Machine-learning estimates, not calculations

When a hexagonal SrCuAs(10-10)/PbFCl-type BaHCl(101) stack is calculated with ML-predicted r2SCAN+rVV10, the work of separation is 1.1 J/m².
When a hexagonal Dy(0001)/tetragonal ZrH2(101) stack is calculated with ML-predicted r2SCAN+rVV10, the work of separation is 2.24 J/m².
We ran ML-predicted r2SCAN+rVV10 on F-43m VFeSb(110) on P21/c Pb2O3(10-1) and found that its work of separation is 3.58 J/m².
When a C49 ZrSi2(021)/hexagonal NdGa2(0001) stack is calculated with ML-predicted r2SCAN+rVV10, the work of separation is 2.57 J/m².
When a rhombohedral KYS2(10-14)/cubic TlBr(110) stack is calculated with ML-predicted r2SCAN+rVV10, the work of separation is 0.5 J/m².
When Pb(001) on a SnO(001) (litharge structure) substrate is calculated with ML-predicted r2SCAN+rVV10 (remark: this method failed a lab check: a work of adhesion's change between two substrates), the work of separation is 0.32 J/m².
We ran ML-predicted r2SCAN+rVV10 on Fm-3m NdN(100) on P63mc AlN(10-10) and found that its work of separation is 1.44 J/m².
When a monoclinic Nb2Se(100)/orthorhombic Ca2Sn(100) stack is calculated with ML-predicted r2SCAN+rVV10 (remark: this method failed a lab check: work of separation), the work of separation is 1.26 J/m².
When a tetragonal WB(112)/orthorhombic KO(111) stack is calculated with ML-predicted r2SCAN+rVV10 (remark: this method failed a lab check: work of separation), the work of separation is 0.6 J/m².
We ran ML-predicted r2SCAN+rVV10 on I-42m Zr3GeO8(101) on R-3c InF3(01-12) and found that its work of separation is 1.35 J/m².
We ran ML-predicted r2SCAN+rVV10 on P4/mmm CuAu(101) on P21/c MoO2(010) and found that its work of separation is 0.88 J/m².
When an orthorhombic K2S3(010)/rhombohedral BaSnF6(10-10) stack is calculated with ML-predicted r2SCAN+rVV10, the work of separation is 0.56 J/m².